Surrogate-model predictions

Formula & Method & Remark & Work of separation [J/m²] \\
\hline
SiO₂(100) (I4̄2d) with a cubic TmNiSb(110) overlayer & ML-estimated r2SCAN+rVV10 & - & 2.21 \\
hexagonal ScTe(101̄3) with a cubic Ir(110) overlayer & ML-estimated r2SCAN+rVV10 & - & 3.93 \\
Pnma PbCl2(100) on F-43m GaSb(110) & ML-estimated r2SCAN+rVV10 & - & 0.43 \\
cubic YPd₃(111) with a cubic Ni(111) overlayer & ML-estimated r2SCAN+rVV10 & - & 3.39 \\
Fm-3m Ag(110) on P6222 TaGe2(10-10) & ML-estimated r2SCAN+rVV10 & - & 2.2 \\
CuPd(110) on Ni2Si(100) (Co2Si structure) & ML-estimated r2SCAN+rVV10 & this method has passed no lab check, and failed one on pairs that react & 3.56 \\
rhombohedral Sb₂Te₃(0001) with a TiSi₂(021) (Cmcm) overlayer & ML-estimated r2SCAN+rVV10 & this method failed a lab check: work of separation & 0.49 \\
R3c BiAlO3(11-20) on P63mc AlN(10-10) & ML-estimated r2SCAN+rVV10 & - & 2.53 \\
Li(110) bonded to LiGaO₂(100) & ML-estimated r2SCAN+rVV10 & this method failed a lab check: a work of adhesion's change between two substrates & 2.15 \\
Sr(111) bonded to TaC(001) & ML-estimated r2SCAN+rVV10 & this method has passed no lab check, and failed one on pairs that react & 1.45 \\
monoclinic Ni₃Sn₄(100) with a hexagonal Co(101̄1) overlayer & ML-estimated r2SCAN+rVV10 & - & 3.06 \\
P21/m Nb2Se3(10-1) on P63/mmc Hf2S(0001) & ML-estimated r2SCAN+rVV10 & - & 2.75 \\
cubic V₃Sn(110) with a cubic TmAu(110) overlayer & ML-estimated r2SCAN+rVV10 & - & 3.33 \\
cubic LaMg(111) with a tetragonal CuAl₂(211) overlayer & ML-estimated r2SCAN+rVV10 & - & 2.25 \\
rhombohedral Ni₃Se₂(101̄1) with an orthorhombic SrNbO₃(010) overlayer & ML-estimated r2SCAN+rVV10 & - & 1.64 \\
cubic CoAl₂O₄(111) with a hexagonal Zr(0001) overlayer & ML-estimated r2SCAN+rVV10 & this method failed a lab check: work of separation & 2.58 \\
cubic MnS(100) with a tetragonal Fe₂B(001) overlayer & ML-estimated r2SCAN+rVV10 & this method failed a lab check: work of separation & 2.11 \\
tetragonal TaAs(101) with a hexagonal Ta₃AlC₂(0001) overlayer & ML-estimated r2SCAN+rVV10 & - & 4.33 \\
Re(0001) bonded to TiSi(210) & ML-estimated r2SCAN+rVV10 & this method has passed no lab check, and failed one on pairs that react & 4.23 \\
Fm-3m ScAs(100) on I4/mcm Zr2Ni(110) & ML-estimated r2SCAN+rVV10 & - & 2.32 \\
orthorhombic YBO₃(100) with a tetragonal HgCdTe₂(100) [zincblende (110)] overlayer & ML-estimated r2SCAN+rVV10 & - & 0.85 \\
cubic Cu₃Au(100) with a monoclinic NbSb₂(001) overlayer & ML-estimated r2SCAN+rVV10 & - & 3.04 \\
cubic YMg(110) with a rhombohedral Mo₃Te₄(101̄1) overlayer & ML-estimated r2SCAN+rVV10 & - & 1.89 \\
Pt₃Sn(111) bonded to Si-terminated V₃Si(111) & ML-estimated r2SCAN+rVV10 & this method has passed no lab check, and failed one on pairs that react & 3.72 \\